Rough figures, taken from calculations and perturbed at random.

[approximate DFT-HSE06] The binding energy of the complex (neutral defects, energy cost of separating the pair) for substitutional Bi neighboring a N interstitial in Si is 1.23 eV.
For the binding energy of the complex (neutral defects, energy cost of separating the pair) of substitutional Bi neighboring a C interstitial in Si (remark: the host may rearrange around Bi_Si–C_i(0)), approximate DFT-HSE06 yields about 0.97 eV.
For reference, the approximate DFT-r2SCAN activation barrier for 3D migration (upper bound) for the Ga–vacancy pair moving on the Ti sublattice in TiO2 (P4_2/mnm, rutile, q=-5) (remark: The guest and the vacancy have formal charges of one sign, so they may repel, and be kept together only by the definition) is 1.98 eV.
Approximate DFT-r2SCAN metastable (5+/4+) level relative to the valence band maximum for a C dopant on an O site neighboring a N dopant on an O site in alpha-Al2O3 (remark: C_O–N_O(+5) may not be converged): about 1.1 eV.
The approximate DFT-HSE06 data give the energy at the top of the highest solute-atom jump for N migration by the vacancy mechanism in ZnSe (F-43m, zinc-blende, on Se's site, paired with a vacancy of Se, charge +1) as about 2.99 eV.
The value we adopt for the approximate r2SCAN+rVV10 with HSE06 band edges conduction band offset (film relative to the substrate) of RbLuSe2 (0001) grown on CrGeTe3 (0001) is about 1.94 eV.
Applied to the Al–vacancy pair moving on the Nb sublattice in Nb, approximate DFT-r2SCAN gives the energy at the top of the highest solute-atom jump as 0.44 eV.
Result for a Nb dopant on a Hf site neighboring a F interstitial in m-HfO2 (remark: Nb_Hf–F_i can rearrange into a lower defect; F_i can rearrange into a lower defect), approximate DFT-HSE06 level, binding energy of the complex ((Nb_Hf–F_i)⁻ formed from Nb_Hf⁰ + F_i⁻, energy cost of separating the pair): -0.09 eV.
According to approximate DFT-HSE06, the binding energy of the complex (Fermi energy at mid-gap, energy cost of separating the pair) for substitutional B neighboring substitutional Sn in Si equals 0.33 eV.
Estimated hole injection barrier for Mg4Nb2O9 (0001) covered by Ru4Si3 (010) (remark: this method failed a lab check: a barrier's change between two metals on one substrate) (approximate r2SCAN+rVV10 with HSE06 band edges): 2.89 eV.
For reference, the approximate DFT-r2SCAN metastable (5−/6−) level relative to the valence band maximum for a Ta dopant on a Hf site neighboring interstitial O in HfZrO4 (Pc, ordered alloy phase) is about 3.91 eV.
The short answer is that the approximate DFT-HSE06 (2+/+) level relative to the valence band maximum for a N dopant on an O site neighboring a missing O atom in MgO is 1.4 eV.
For a substitutional aluminum impurity at the Si0.5Ge0.5/amorphous Ti0.33(Si,Ge)0.67 junction (sample 4, atomic plane 2, germanium site 4, adjacent to 1 titanium, 3 germanium and 1 silicon atoms), the electron Schottky barrier shift Δφ_Bn expected from approximate r2SCAN (VASP, relaxed, k points: 4) is about 0.3 eV.
The approximate DFT-r2SCAN result for the diffusivity activation energy E_A of W migration by the vacancy mechanism in Nb (Im-3m, bcc, on Nb's site, paired with a vacancy of Nb) is 4.23 eV.
At the approximate DFT-HSE06 level, the binding energy of the complex (neutral defects, energy cost of separating the pair) for a H interstitial neighboring a H interstitial in bixbyite Y2O3 is about 3.47 eV.
Using approximate r2SCAN+rVV10 with HSE06 band edges, we find that the valence band offset (bottom layer relative to the top layer) for 1L-PbI2/1L-HfS2 (remark: this method failed a lab check: barrier for holes) is -0.25 eV.
The value we adopt for the approximate r2SCAN+rVV10 with HSE06 band edges valence band offset (bottom layer relative to the top layer) of ZnPS3 on InSe (remark: this method failed a lab check: barrier for holes) is about 1.15 eV.
